Estimates, from a fitted model

Table. ML-estimated enthalpy of formation [eV/atom].
orthorhombic lutetium manganese oxide (Lu2MnO5) (Pnma, No. 62), -3.20
La-Sn compound LaSn2, -0.72
zirconium fluoride (ZrF2), -3.28
potassium copper bromide (K2CuBr4), -1.39
Eu4H3SO7, -2.59
LaVAs2O7, -2.33
SrCl0.05Tc0.95O3, -2.45
calcium phosphide (Ca3P2), -1.28
Li-In compound Li0.54In1.46, -0.21
Li10SiP2O10, -2.55
RbCa2V5O2F26, -3.02
tungsten gold oxide (W0.99Au0.01O3), -2.17
PrO(NO3), -1.80
La1.2Ba2.592Cr0.108RuO7.31, -2.75
thallium chromium bismuth oxide (TlCrBi2O5), -1.47
Cs6I4O, -1.63